Machine-learning estimates, not calculations

Compound	Method	Remark	Result
LaSF(001) on an InGaSb2(001) [zincblende (100)] substrate	ML-estimated r²SCAN+rVV10	-	ideal work of separation (W_sep) 0.42 J/m2
ScSb(100) on a Pd3S(001) substrate	ML-estimated r²SCAN+rVV10	-	ideal work of separation (W_sep) 1.85 J/m2
Pm-3m Sc3InN(100) on Fm-3m ZrN(100)	ML-estimated r²SCAN+rVV10	-	ideal work of separation (W_sep) 3.87 J/m2
ThTe(110) on a BaAu2P4(001) substrate	ML-estimated r²SCAN+rVV10	this method failed a lab check: work of separation	ideal work of separation (W_sep) 2.08 J/m2
K3OI(110) on a Gd2O3(110) substrate	ML-estimated r²SCAN+rVV10	-	ideal work of separation (W_sep) 1.47 J/m2
ZnAl2O4(001) (spinel structure) covered by Cu(111)	ML-estimated r²SCAN+rVV10	this method failed a lab check: a work of adhesion's change between two substrates	separation work 0.93 J/m2
Ac(111) on a Sr2Si(100) substrate	ML-estimated r²SCAN+rVV10	this method failed a lab check: work of separation	ideal work of separation (W_sep) 0.85 J/m2
Na(110) on an InP(110) substrate	ML-estimated r²SCAN+rVV10	this method failed a lab check: work of separation	ideal work of separation (W_sep) 1.14 J/m2
Cmc21 Rb2Se3(110) on Pnma YF3(101)	ML-estimated r²SCAN+rVV10	-	ideal work of separation (W_sep) 0.49 J/m2
Pm-3m TmIn3(111) on Pbam Y4C5(010)	ML-estimated r²SCAN+rVV10	-	ideal work of separation (W_sep) 2.11 J/m2
LaSn3(100) on a V2B3(010) substrate	ML-estimated r²SCAN+rVV10	-	ideal work of separation (W_sep) 3.26 J/m2
Pm(0001) on a Nb3Ge(111) substrate	ML-estimated r²SCAN+rVV10	-	ideal work of separation (W_sep) 3.1 J/m2